crystal; space group; functional; remark; result
In0.125Ga0.875N/Al0.8125Ga0.1875N on Al0.75Ga0.25N(10−10); -; ML-HSE06 + spin-orbit coupling; this method failed a lab check; barrier height for electrons going from the first layer to the second layer 1.28 eV
rhombohedral Pd3NiCaO8 (0001); R-3m; ML-r²SCAN; -; specific surface energy 0.77 J/m2
a-B0.9Al0.1O1.5/InSb interface; -; ML-r2SCAN with hybrid band edges; "a learned potential made the glass; this method failed a lab check"; conduction-edge offset (insulator relative to the semiconductor) 5.11 eV
monoclinic Zn7Pt3; C2/m; ML-r²SCAN; -; plasma frequency ωp 6.57 eV
a-SiO2-BaO-Al2O3 (molar ratio 63.5:30.7:5.8); -; ML-r2SCAN with HSE06's shift; "a learned potential made the glass; this method failed a lab check"; estimated band gap energy by the Tauc method 6.25 eV
monoclinic La4CdSi3Sb9Ru3; Cm; ML-r2SCAN+rVV10; -; B0 85 GPa
tetragonal Nb4TaC4; I4/m; ML-r²SCAN; -; B0 261 GPa
orthorhombic Nb3UO10; Fddd; ML-r2SCAN+U; -; effective mass of a hole (m*h) 30.5 m₀